According to ML-r2SCAN, the (10-17) ZnZrN2 surface in R-3m has a surface energy of 1.20 J/m².

At the ML-r2SCAN level, the (1-11) surface of BeHgSn2As4 in P1 shows a surface energy of 0.63 J/m².

According to ML-r2SCAN+rVV10, the (0001) surface of Rb2GdYS4 in P-3m1 has a surface energy of 0.64 J/m².

According to ML-PBEsol, the (10-11) YSr2Bi2 surface in P-3m1 has a surface energy of 0.39 J/m².